Output of a DFT surrogate (not first-principles results)

Within ML-r2SCAN+rVV10 with HSE06 band edges, monolayer SnO on HfTe2 (remark: this method failed a lab check) is found to have a φBn of 2.63 eV.
Within ML-r2SCAN, HoCr2O5 (No. 14) (remark: without LO-TO splitting) is found to have a highest-frequency Γ mode without LO–TO splitting of 744 1/cm.
amorphous Al77Co23 oxide was studied in ML-r2SCAN+rVV10 (remark: a learned potential made the glass), where its E equals 153 GPa.
Within ML-r2SCAN, a-SiSrON (29.6 at.% Si, 7.9 at.% Sr, 53.8 at.% O and 8.8 at.% N) (remark: a learned potential made the glass) is found to have an estimated energy gap including band tails of 3.66 eV.
GaMg on amorphous ZrO2 was studied in ML-r2SCAN (remark: a learned potential made the glass; this method failed a lab check), where its WF_eff equals 3.56 eV.
the amorphous Mg0.6Nb0.4O1.16N0.29/Si interface was studied in ML-r2SCAN with hybrid band edges (remark: a learned potential made the glass; this method failed a lab check), where its electron barrier height equals 0.59 eV.
Within ML-r2SCAN+rVV10, S26Cl16F8P2 (No. 2) is found to have a CBM effective mass of 11.7 m_0.
Within ML-r2SCAN+rVV10, ML WSSe (Se side down) on a Ca2N electrode is found to have an unrelaxed work of separation W_sep of 1.08 J m-2.
crystalline Ti3AgN4 on amorphous Al2O3 was studied in ML-r2SCAN (remark: a learned potential made the glass), where its unrelaxed work of separation equals 1.33 J m-2.
Within ML-r2SCAN, the (100) surface of C20H12O5W (P-1) is found to have a surface energy γ of 0.04 J m-2.
Within ML-r2SCAN+rVV10, Tl(0001) bonded to BaO(110) (remark: this method failed a lab check) is found to have an interfacial cleavage energy of 0.80 J m-2.
Within ML-r2SCAN+rVV10, Os(0001) bonded to IrO2(110) (remark: this method failed a lab check) is found to have an interfacial cleavage energy of 2.78 J m-2.
Within ML-r2SCAN+rVV10, Mn2Ga2GeS9 (No. 12) is found to have a CBM effective mass of 1.39 m_0.
Tl2Ba(SeO3)2 (C2/m) was studied in ML-r2SCAN+rVV10, where its CBM effective mass equals 0.67 m_0.
Within ML-r2SCAN, amorphous Si86Ti8La6 oxide (remark: a learned potential made the glass) is found to have an estimated energy gap including band tails of 3.80 eV.
Within ML-BEEF-vdW, on RPBE's structures, the LaCuPd2S4 (1 0 2) surface (No. 131) is found to have a H adsorption energy (BEEF-vdW) of -0.06 eV.
Within ML-r2SCAN+rVV10 with HSE06 band edges, Tl(0001) bonded to corundum-type In2O3(11−20) is found to have a φBn of -0.57 eV.
Within ML-r2SCAN with HSE06 band edges, TiSb2 in contact with InGaP2(001) (remark: this method failed a lab check) is found to have a φBn of 0.81 eV.
Within ML-HSE06 on a learned potential's paths, O migration by the interstitial mechanism in CaRuO4 (I41/amd) (charge: -2, path: the easiest) is found to have an E_mig of 0.74 eV.
RbAgSc2Se4 (No. 166) was studied in ML-r2SCAN, where its compression modulus equals 50.3 GPa.
Within ML-HSE06 with spin–orbit coupling, the GaAs–In0.1875Al0.125Ga0.6875As0.8125P0.1875 heterointerface (substrate: GaAs(001)) (remark: this method failed a lab check) is found to have a valence band offset of GaAs with respect to In0.1875Al0.125Ga0.6875As0.8125P0.1875 of 0.10 eV.
amorphous boron titanium hafnium oxide (B0.66Ti0.2Hf0.14O1.67) was studied in ML-r2SCAN+rVV10 (remark: a learned potential made the glass), where its ρ equals 3.53 g/cm3.
Within ML-r2SCAN, quasi-harmonic to first order, Ti3BN2 (No. 71) is found to have a mean linear thermal expansion coefficient at room temperature from r2SCAN of 6.6 ppm/K.
Within ML-r2SCAN+rVV10, CoNiS4 (2L) (remark: this method failed a lab check) is found to have a reversible work of separation per unit interface area of 0.791 J m-2.